Machine-learning estimates, not calculations

Fm-3m Au(100) on P63mc Ru7B3(10-10) | ML-r2SCAN+rVV10 | W$_{sep}$ 3.1 J m⁻²
6H SiC(0001)B covered by cubic YbHg(111) | ML-r2SCAN+rVV10 (remark: this method failed a lab check: work of separation) | W$_{sep}$ 2.8 J m⁻²
P63/mcm Zr5Al3C(10-11) on I4/mcm CuAl2(211) | ML-r2SCAN+rVV10 | W$_{sep}$ 3.4 J m⁻²
hexagonal AgCoO$_2$(0001) covered by rhombohedral IrF$_3$(10$\bar{1}$4) | ML-r2SCAN+rVV10 | W$_{sep}$ 2 J m⁻²
cubic ScAl$_3$(111) covered by cubic SrHg(110) | ML-r2SCAN+rVV10 | W$_{sep}$ 1.6 J m⁻²
P63/mmc Ti(10-10) on Im-3m Li(110) | ML-r2SCAN+rVV10 | W$_{sep}$ 1.9 J m⁻²
cubic LaCd(110) covered by CrB-type TaB(001) | ML-r2SCAN+rVV10 | W$_{sep}$ 2.7 J m⁻²
cubic YSb(100) covered by tetragonal NbP(101) | ML-r2SCAN+rVV10 | W$_{sep}$ 1.6 J m⁻²
Pm-3m CsHgF3(110) on Fd-3m C(100) | ML-r2SCAN+rVV10 | W$_{sep}$ 2.1 J m⁻²
TiO$_2$(100) (P4$_2$/mnm) covered by hexagonal Tm(10$\bar{1}$0) | ML-r2SCAN+rVV10 (remark: this method failed a lab check: work of separation) | W$_{sep}$ 3 J m⁻²
monoclinic HfTe$_3$(001) covered by cubic YP(100) | ML-r2SCAN+rVV10 | W$_{sep}$ 0.8 J m⁻²
F-43m InP(110) on F-43m GaSb(100) | ML-r2SCAN+rVV10 | W$_{sep}$ 1.1 J m⁻²